- ordered Cd0.8Hg0.2Te [R3m], (01-120) slab, from the bulk band edges: ML-HSE06 EA 4.60 eV
- Ca4NiO5 [C2/m], (31-2) surface, from the bulk band edges: ML-r2SCAN+U EA 0.62 eV
- BaHg7As16O48 [P-31m], (20-21) slab, from the bulk band edges: ML-HSE06 EA 5.73 eV
- SrZn(CO3)F2 [P63/m], (10-10) slab, from the bulk band edges: ML-r2SCAN EA 1.46 eV
- Cu4TiS4 [I-42m], (001) slab, from the bulk band edges: ML-r2SCAN EA 4.48 eV
- Be4Zn9Cd3Te16 [P31], (11-22) surface, from the bulk band edges: ML-r2SCAN+rVV10 EA 3.33 eV
- Ba3Mo2O9 [R-3c], (10-10) surface, from the bulk band edges: ML-HSE06 EA 1.54 eV
- V3Ga5F3 [Cc], (010) slab, from the bulk band edges: ML-r2SCAN+U EA 4.00 eV
- InAsSe2S2 [P-1], (110) surface, from the bulk band edges: ML-r2SCAN+rVV10 EA 4.83 eV
- Ba4Zn(CN2)4F2 [P21/c], (001) slab, from the bulk band edges: ML-r2SCAN EA 0.61 eV
- PbSc2S4 [Pnma], (001) slab, from the bulk band edges: ML-HSE06 EA 3.55 eV
- SrCaZnNAs [Cmc21], (130) slab, from the bulk band edges: ML-HSE06 EA 1.56 eV
- Lu3Si2Se8Cl [C2/c], (001) slab, from the bulk band edges: ML-r2SCAN EA 4.17 eV
- Y2UO6 [P212121], (001) slab, from the bulk band edges: ML-HSE06 EA 3.57 eV
- Ba6ZrO8 [Fm-3m], (110) surface, from the bulk band edges: ML-r2SCAN EA 0.01 eV
- PaNbO5 [P21/c], (111) slab, from the bulk band edges: ML-HSE06 EA 4.04 eV
- BeSnSb2 [I-42d], (001) slab, from the bulk band edges: ML-HSE06 EA 4.17 eV
- MgSiAsP [I212121], (110) slab, from the bulk band edges: ML-r2SCAN+rVV10 EA 3.97 eV
- La2V2O7 [P-1], (010) slab, from the bulk band edges: ML-HSE06 EA 2.65 eV
- SnBe2S2 [I4/mmm], (101) slab, from the bulk band edges: ML-HSE06 EA 3.95 eV
- Rb7NaZnSb8 [P21212], (001) slab, from the bulk band edges: ML-HSE06 EA 1.32 eV
- Rb3Zn3Ga2 [R-3m], (01-12) surface, from the bulk band edges: ML-HSE06 EA 1.50 eV
- Lu2Bi2O7 [Cm], (001) slab, from the bulk band edges: ML-r2SCAN EA 4.01 eV
- Ba3MgSnPo3Ru2 [Pbcn], (010) slab, from the bulk band edges: ML-HSE06 EA 2.23 eV